Estimated by a model fitted to DFT

Calculations on I-4 ZnAl2Se4(001) on I41/amd TiO2(112) with ML-r2SCAN+rVV10 yield a work of separation of 1.03 J/m2.
With ML-r2SCAN+rVV10, we obtain for TaN (10-11) (P-6m2) grown on zinc-blende BeTe (110) (remark: this method failed a lab check: work of separation) a work of separation of 2.06 J/m2.
With ML-r2SCAN+rVV10, we obtain for orthorhombic K2PtS2 (011) grown on cubic LaN (100) a work of separation of 0.49 J/m2.
Calculations on fcc Al (111) grown on orthorhombic ScGe (010) with ML-r2SCAN+rVV10 yield a work of separation of 1.74 J/m2.